# A fitted model's guesses for known or invented materials

[ML-r²SCAN] melt-quenched amorphous Zr₀.₆₇Al₀.₁₃W₀.₁Ta₀.₁O₂.₀₈₅ (remark: a learned potential made the glass): static relative permittivity εr = 19.8
[ML-r²SCAN] melt-quenched amorphous AlSiOxNy (Al:Si = 62:38, O:N = 71:29) (remark: a learned potential made the glass): static relative permittivity εr = 8.0
[ML-r²SCAN] melt-quenched amorphous Ge₀.₀₆Se₀.₈₆S₀.₀₈ (remark: a learned potential made the glass): static relative permittivity εr = 7.7
[ML-r²SCAN] melt-quenched amorphous Sn₀.₃₃In₀.₃₁Ga₀.₁₈Nb₀.₁₈O₁.₈₄₅ (remark: a learned potential made the glass): static relative permittivity εr = 15.9
[ML-r²SCAN] melt-quenched amorphous Al₀.₂₉W₀.₁₂H₀.₅₉ (2.175 g/cm3) (remark: a learned potential made the glass): static relative permittivity εr = 11.9
[ML-r²SCAN] melt-quenched amorphous SiAlOxNy (Si:Al = 59:41, O:N = 68:32) (remark: a learned potential made the glass): static relative permittivity εr = 7.11
[ML-r²SCAN] melt-quenched amorphous Si₀.₅₃Nb₀.₂₇Al₀.₁₃Zn₀.₀₇O₂ (remark: a learned potential made the glass): static relative permittivity εr = 7.13
[ML-r²SCAN] melt-quenched amorphous Ta₀.₄₆Si₀.₄₂Al₀.₀₆La₀.₀₆O₂.₁₇ (remark: a learned potential made the glass): static relative permittivity εr = 9.8
[ML-r²SCAN] melt-quenched amorphous ZrLaOxNy (Zr:La = 60:40, O:N = 50:50) (remark: a learned potential made the glass): static relative permittivity εr = 28.2
[ML-r²SCAN] amorphous In29S71 (remark: a learned potential made the glass): static relative permittivity εr = 13.7
[ML-r²SCAN] amorphous Ca55Si14Se31 (remark: a learned potential made the glass): static relative permittivity εr = 14.4
[ML-r²SCAN] amorphous Si76Ge13Ba11 oxide (remark: a learned potential made the glass): static relative permittivity εr = 5.47